These calculated values have been blurred a little, so none is exact

{"formula": "monoclinic HfO2", "case": "F substituting for O with one Ti atom in place of a host Hf atom as its nearest neighbour", "xc": "approximate HSE06", "transition level above valence band (+1/0) [eV]": 3.62}
{"formula": "wurtzite AlN", "sg": "P63mc", "case": "Hf-on-Al substitution paired with Y at a site normally held by Al at nearest-neighbour distance", "xc": "approximate HSE06", "ε(0/-1) measured down from the conduction band edge [eV]": 0.69}
{"formula": "3C-SiC", "sg": "F-43m", "case": "1NN complex of a vacancy on the C sublattice with a vacant Si site", "xc": "approximate HSE06", "remark": "v_Si can rearrange into a lower defect", "energy lowering upon pairing, v_C(0) + v_Si(-1) → v_C–v_Si(-1) [eV]": 3.77}
{"formula": "BAs", "case": "F atom at an interstitial site [+1], zinc-blende", "xc": "approximate r2SCAN", "remark": "At the lowest form or the saddle a carrier is only weakly bound, and spreads over much of the supercell; The program warned of excitonic_instability at the lowest form or on the highest hop, so an electronic state may not be the lowest", "migration barrier (in all three dimensions) [eV]": 1.78}
{"formula": "2H-MoS2", "case": "selenium atom occupying a sulfur site paired with a Ta_Mo substitution", "xc": "approximate HSE06", "binding energy for Se_S(0) + Ta_Mo(-1) → Se_S–Ta_Mo(-1) [eV]": 0.05}
{"formula": "HfZrO4", "sg": "Pc", "case": "La at a site normally held by Hf directly beside Al on the Zr sublattice, an ordered alloy", "xc": "approximate HSE06", "remark": "the host may rearrange around Al_Zr–La_Hf(+2); the host may rearrange around Al_Zr(+1); the host may rearrange around La_Hf(+1)", "binding energy (positive if they attract) (Al_Zr(+1) + La_Hf(+1) → Al_Zr–La_Hf(+2)) [eV]": 1.27}
{"formula": "monoclinic Ga2O3", "case": "substitutional Fe on the Ga site immediately neighbouring substitutional Be on the Ga site", "xc": "approximate HSE06", "transition level below conduction band (+1/0) [eV]": 3.85}
{"formula": "h-BN", "case": "nearest-neighbour pair of the C-on-B substitution and a single N vacancy", "xc": "approximate HSE06", "remark": "C_B–v_N can rearrange into a lower defect", "thermodynamic charge transition level (+2/+1) from the valence band [eV]": 1.18}
{"formula": "α-Al2O3", "case": "La at an Al site beside C replacing an Al atom", "xc": "approximate HSE06", "binding energy (positive if they attract) (C_Al(-1) + La_Al(0) → C_Al–La_Al(-1)) [eV]": 0.57}
{"formula": "α-quartz SiO2", "case": "Sn occupying one Si site as a nearest neighbour of the S_O substitutional defect", "xc": "approximate HSE06", "neutral complex dissociation energy [eV]": 0.45}
{"formula": "zinc-blende AlAs", "case": "V_Al vacancy", "xc": "approximate HSE06", "remark": "v_Al(+1) can rearrange into a lower defect; v_Al can rearrange into a lower defect", "transition level below conduction band (+1/0) [eV]": 2.09}
{"formula": "In0.5Ga0.5As, with In and Ga in alternate (001) planes (the real alloy is mostly random)", "case": "Zn on Ga's site next to a vacancy of Ga", "xc": "approximate HSE06", "remark": "Zn_Ga–v_Ga(-1) can rearrange into a lower defect; Zn_Ga–v_Ga(-2) is lower with its parts further apart; the host may rearrange around Zn_Ga–v_Ga(-2); Zn_Ga–v_Ga can rearrange into a lower defect", "-1/-2 thermodynamic level (from VBM) [eV]": 0.45}
{"formula": "wurtzite GaN", "case": "substitutional Ca on the Ga site next to Mg on the Ga sublattice", "xc": "approximate HSE06", "remark": "the host may rearrange around Ca_Ga–Mg_Ga(+1)", "binding energy of the pair in charge state +1 [eV]": 0.66}
{"formula": "A-La2O3", "case": "Hf on La's site next to Hf on La's site", "xc": "approximate HSE06", "energy of the +2/0 transition above the valence band top [eV]": 4.82}
{"formula": "Si3N4", "sg": "P63/m", "case": "Sn migration by the interstitial mechanism, β-phase, charge 0", "xc": "approximate HSE06", "migration enthalpy (along [0 0 1]) [eV]": 0.22}
{"formula": "diamond cubic Si", "case": "Bi_Si-C_Si complex", "xc": "approximate HSE06", "binding energy (positive if they attract) (Bi_Si(0) + C_Si(0) + e⁻ → Bi_Si–C_Si(-1)) [eV]": 0.34}
{"formula": "fcc Pt", "case": "Ti(Pt) diffusing via V(Pt)", "xc": "approximate r2SCAN", "remark": "The lowest form has the vacancy as far from the guest as the definition allows, so they may repel, and be kept together only by the definition", "activation energy for migration (in all three dimensions) [eV]": 1.44}
{"formula": "C", "sg": "Fd-3m", "case": "Be on C's site next to Mg on C's site", "xc": "approximate HSE06", "ε(-1/-2) − E_V [eV]": 3.36}
{"formula": "zinc-blende GaAs", "case": "Mg_Ga-Mg_Ga complex", "xc": "approximate HSE06", "neutral binding energy [eV]": -0.14}
{"formula": "In2O3", "sg": "Ia-3", "case": "Fe substituting In and migrating via a In vacancy with charge -3, bixbyite, unpaired electrons: 5", "xc": "approximate r2SCAN", "diffusion barrier (in all three dimensions) [eV]": 1.54}
{"formula": "ZrSiO4", "sg": "I41/amd", "case": "vacancy-assisted S on O sites (with V_O) [+2], zircon-type", "xc": "approximate HSE06", "diffusion barrier (in all three dimensions) [eV]": 2.38}
{"formula": "bixbyite Sc2O3", "case": "first-neighbour pair formed by a vacancy left by a missing Sc atom and interstitial H", "xc": "approximate HSE06", "remark": "the host may rearrange around v_Sc–H_i(+2); the host may rearrange around v_Sc(+1)", "fixed-charge binding energy (q = +2) [eV]": 1.01}
{"formula": "rutile GeO2", "case": "F interstitial [+1]", "xc": "approximate r2SCAN", "long-range migration barrier (along [1 -1 0]) [eV]": 2.37}
{"formula": "bulk 2H-WS2", "case": "Cl on S's site next to Mo on W's site", "xc": "approximate HSE06", "remark": "at or just beyond a band edge in HSE06", "transition level above valence band (0/-1) [eV]": 1.22}
{"formula": "diamond-cubic Ge", "sg": "Fd-3m", "case": "1NN complex of C at a site normally held by Ge with the Ge vacancy", "xc": "approximate HSE06", "binding energy for C_Ge(0) + v_Ge(0) → C_Ge–v_Ge(0) [eV]": -0.17}
{"formula": "YF3", "case": "Be interstitial with charge +2, orthorhombic", "xc": "approximate HSE06", "migration barrier (along [0 1 0]) [eV]": 1.17}
{"formula": "rhombohedral LaAlO3", "sg": "R-3c", "case": "missing O atom beside the Al vacancy", "xc": "approximate HSE06", "remark": "the host may rearrange around v_Al–v_O(+2); the host may rearrange around v_Al–v_O(+1)", "+2/+1 level relative to the VBM [eV]": 1.06}